These calculated values have been blurred a little, so none is exact

approximate HSE06 gives a complex of substitutional Al on the Si sublattice and F in place of one O atom in Si2N2O in Cmc21 a binding energy (positive if they attract) (Fermi level at mid-gap) of 1.4 eV.

approximate HSE06 gives Pt at a site normally held by Si as a nearest neighbour of N at a site normally held by Si in diamond cubic Si in Fd-3m (remark: N_Si–Pt_Si(-1) has rearranged away from the named sites) a ε(+1/-1) above the valence band maximum of 0.55 eV.